Surrogate-model predictions

Compound & Theory & Work of separation (WoS) [J/m^2] \\
\hline
R-3 NaBiO3(0001) on P-3m1 BaMg2Sb2(0001) & surrogate r2SCAN+rVV10 & 1.37 \\